Within ML-r²SCAN+rVV10 with HSE06 band edges, single-layer α-In2Se3 (octahedral indium down) contacted by palladium(110) (remark: this method failed a lab check) is found to have a Schottky barrier to the conduction band of -0.22 eV. Within ML-r²SCAN+U, Ca2Mg(OH)6 (P21/c) (remark: without LO-TO splitting) is found to have a highest phonon wavenumber at q = 0 (without LO–TO splitting) of 3775 cm⁻¹. Within ML-r2SCAN meta-GGA, LiAg2PS4 (I-4) is found to have a low-frequency dielectric constant of 8.6. the cubic lithium(100)/tetragonal cadmium silicon arsenide (101) interface was studied in ML-r²SCAN+rVV10 (remark: this method failed a lab check), where its work of separation per unit area equals 1.56 J m⁻². Within ML-r2SCAN meta-GGA, a-W-Sn-In-O (cation ratio W:Sn:In = 39:34:27) (remark: a learned potential made the glass) is found to have a dielectric constant κ (static) of 13.4. Bi2MgCaTeN (P63mc) was studied in ML-HSE06 hybrid DFT, where its predicted band-gap energy equals 0.00 eV. Within ML-r²SCANh, TiHf7O16 (P-1) is found to have an E_form of -3.77 eV per atom. Within ML-HSE06 hybrid DFT, a S-on-Zn antisite (SZn) in Zn3Mg2S5 (Pbam) (remark: further charges may be stable) is found to have a (+/0) defect level above the top of the valence band of 0.79 eV.